Estimated by a model fitted to DFT

[ML-predicted r²SCAN+rVV10] MgAu(110) grown on W2C(010): interface separation energy = 2.98 J/m^2
[ML-predicted r²SCAN+rVV10] Ca(001) on V-ended VB2(0001) (aluminium diboride structure) (remark: this method has passed no lab check, and failed one on pairs that react): work of interfacial separation per unit area = 1.95 J/m^2
[ML-predicted r²SCAN+rVV10] Mg3Sb2(10-11) grown on ZnO2H2(010): interface separation energy = 1.16 J/m^2
[ML-predicted r²SCAN+rVV10] VTc(100) grown on Ti2AlC(0001): interface separation energy = 4.94 J/m^2
[ML-predicted r²SCAN+rVV10] YCu5(10-10) grown on PdHg(111): interface separation energy = 3.01 J/m^2
[ML-predicted r²SCAN+rVV10] Pm-3m BaSnO3(110) on P4mm PbTiO3(100): interface separation energy = 1.81 J/m^2
[ML-predicted r²SCAN+rVV10] YCo5(11-21) grown on CdTe(110) (remark: this method failed a lab check: work of separation): interface separation energy = 1.79 J/m^2
[ML-predicted r²SCAN+rVV10] Nb3S4(11-20) grown on ZnSe(110) (remark: this method failed a lab check: work of separation): interface separation energy = 0.32 J/m^2
[ML-predicted r²SCAN+rVV10] C2/c NdB3O6(10-1) on Fd-3m MgAl2O4(100): interface separation energy = 1.61 J/m^2
[ML-predicted r²SCAN+rVV10] bcc W(110) grown on TiSb2(101): interface separation energy = 3.58 J/m^2
[ML-predicted r²SCAN+rVV10] Fm-3m YB12(110) on P63/mmc Mg(0001): interface separation energy = 2.33 J/m^2
[ML-predicted r²SCAN+rVV10] NdPt2(110) grown on TaN(10-11) [P-62m]: interface separation energy = 2.92 J/m^2
[ML-predicted r²SCAN+rVV10] ScSe(100) grown on V3B4(001): interface separation energy = 2.09 J/m^2
[ML-predicted r²SCAN+rVV10] Na(110) grown on LaPb3(100): interface separation energy = 1.04 J/m^2
[ML-predicted r²SCAN+rVV10] Pt2Si(112) grown on perovskite CaSnO3(001) (remark: this method failed a lab check: work of separation): interface separation energy = 1.78 J/m^2
[ML-predicted r²SCAN+rVV10] TiAl3(001) grown on ScPt3(110): interface separation energy = 5.03 J/m^2